* LaNi3/ZnO(10-10) interface: ML-r2SCAN with HSE06 band edges (remark: this method failed a lab check) electron Schottky barrier -0.34 eV
* Y3ScIn2Fe3Ni3O18 (P-1): ML-r2SCAN+U estimated electronic band gap 0.04 eV
* GaAl2N3 (Cm), Si_Al: ML-DD-RSH-CAM (remark: further charges may be stable) (+/0) charge transition level above the VBM 5.42 eV
* amorphous SiO2/HfO2 with a mixed-oxide dipole layer (75% Ce, 25% Ra): ML-r2SCAN (remark: a learned potential made the glass; this method failed a lab check; the HfO2 is largely crystalline) threshold voltage shift -0.630 V
* Mg in Cu at 900 K: ML-r2SCAN ΔG_seg at grain boundaries -0.44 eV
* Er2SeSF2 (P4/mmm): ML-r2SCAN static relative permittivity 17.9
* CaMgScVO6 (P222): ML-r2SCAN (remark: without LO-TO splitting) highest phonon wavenumber at q = 0 (without LO–TO splitting) 814 cm^-1
* Hf(0001) on Li2CO3(001) (zabuyelite structure): ML-r2SCAN+rVV10 (remark: this method failed a lab check) work of separation W_sep 0.83 J m⁻²